| formula | space group | system | theory | lattice thermal conductivity κ$_{l}$ in the absence of isotopic disorder [W/mK] |
|---|---|---|---|---|
| CsAgFeF$_{6}$ | Pnma, #62 | at T = 300 K | ML-r2SCAN+U | 0.88 |